Compound; Space group; Case; Method; Remark; Result
hexagonal Ti₃MoC₄; P6₃/mmc, No. 194; (101̄1) face; ML-r²SCAN; -; surface energy 2.93 J/m²
orthorhombic La₅P₂N₃O₂₀; Pmmm, No. 47; -; ML-r2SCAN+rVV10; -; energy of formation -2.50 eV per atom
a-S₆₈Ge₁₉As₁₃; -; -; ML-r2SCAN+D3; a learned potential made the glass; formation energy -0.18 eV/atom
Ag9In4; P-43m; (110) surface; ML-r²SCAN; -; work function 4.25 eV